Formula; Space group; Case; Functional; Remark; Formation energy for E_F in the middle of the band gap [eV]
rhombohedral Al2Ba2Te5; R-3m, #166; V_Te center, growth conditions giving the lowest defect formation energy; ML-r²SCAN with HSE06 band edges; further charges may be stable; 1.09